Estimates for ideal, clean interfaces

We ran estimated r²SCAN+rVV10 on hexagonal Mg(10-10) on CsCl-type TiTc(100) and found that its work per unit area to separate the interface into two free surfaces is 3.16 J m⁻².

We ran estimated r²SCAN+rVV10 on face-centered cubic Au(100) on fcc Cu(100) and found that its work per unit area to separate the interface into two free surfaces is 3.11 J m⁻².